Surrogate-model predictions

Task: estimate the ML-predicted r2SCAN result for Y substituting Hf and migrating via a Hf vacancy, q = -5 in HfO2 in Pca21 (polar orthorhombic).
Answer: energy barrier for diffusion (excluding formation) 2.86 eV

Task: estimate the estimated HSE06 result for the first-neighbour pair formed by one Be atom in place of a host Hf atom and Ca at a site normally held by Zr in HfZrO4 in Pc (an ordered alloy).
Answer: binding energy (Fermi level at mid-gap) -0.26 eV

Task: estimate the estimated HSE06 result for a missing carbon atom beside cadmium replacing a silicon atom in 4H-SiC.
Answer: association energy for Cd_Si(-2) + v_C(+2) → Cd_Si–v_C(0) 3.94 eV

Task: estimate the estimated HSE06 result for K at a site normally held by Ga as a nearest neighbour of interstitial Mn in wurtzite GaN.
Answer: binding energy for all-neutral constituents 4.28 eV

Q: What does ML-estimated r2SCAN give for Si substituting Al and migrating via a Al vacancy [-2] in AlAs (zinc-blende)?
A: The kinetic barrier to long-range diffusion is 2.31 eV.

Task: estimate the ML-estimated HSE06 result for the Na_Y-O_i pair in cubic Y2O3 in Ia-3.
Answer: reaction energy gain for Na_Y(-2) + O_i(-2) → Na_Y–O_i(-4) -1.1 eV

Task: estimate the estimated HSE06 result for a complex of a Cu atom at an interstitial site and a Cu_i interstitial in h-BN in P63/mmc.
Answer: E_B (neutral) 2.18 eV

Q: What does ML-HSE06 give for P at a site normally held by Zn immediately neighbouring one As atom in place of a host Se atom in cubic ZnSe?
A: The pair binding energy at total charge -1 is 0.49 eV.

Task: estimate the ML-predicted HSE06 result for the first-neighbour pair formed by Ti occupying one Al site and interstitial Be in 2H-AlN (remark: shallow levels aren't counted).
Answer: transition level for +3/+2 relative to the VBM 2.03 eV

Task: estimate the surrogate HSE06 result for Sb at a site normally held by Ge directly beside Ti on the Ge sublattice in α-quartz GeO2 in P3121.
Answer: energy released by the reaction Sb_Ge(+1) + Ti_Ge(0) → Sb_Ge–Ti_Ge(+1) 0.12 eV

Q: What does ML-HSE06 give for C on the Al sublattice and an extra Mn atom between lattice sites on neighbouring sites in alpha-Al2O3 in R-3c (remark: shallow levels aren't counted)?
A: The ε(+4/+3) referenced to the valence band edge is 1.5 eV.

Q: What does ML-predicted HSE06 give for calcium on the zirconium site next to substitutional potassium on the zirconium sublattice in monoclinic ZrO2 in P21/c?
A: The fixed-charge binding energy (q = -1) is 1.46 eV.